# A fitted model's guesses for known or invented materials (not calculations)

ML-DFT-PBEsol run on tetragonal Ga3Mo5Os4Ti2 (space group P4/mmm, no. 123) finished: calculated density = 13 g/cm³
ML-DFT-PBEsol run on PbLaO (space group P4/nmm) finished: calculated density = 8.6 g/cm³
ML-r2SCAN+rVV10 run on orthorhombic BaCaS4SnSr2Te (space group Pmn2_1, no. 31) finished: calculated density = 4.2 g/cm³
ML-DFT (r2SCAN) run on orthorhombic Mg4MoPtScY3 (space group Cmcm, no. 63) finished: calculated density = 4.9 g/cm³
ML-r2SCAN+rVV10 run on triclinic Bi2Cu2Pu2Rb2S11Sn2 (space group P-1, no. 2) finished: calculated density = 5.5 g/cm³
ML-r2SCAN+U run on triclinic CaMnO6SbY (space group P1, no. 1) finished: calculated density = 5.4 g/cm³
ML-r2SCAN+rVV10 run on cubic CaPb31Se32 (space group Pm-3m, no. 221) finished: calculated density = 8.3 g/cm³
ML-r2SCAN+rVV10 run on orthorhombic GeO (space group Fmm2, no. 42) finished: calculated density = 4.6 g/cm³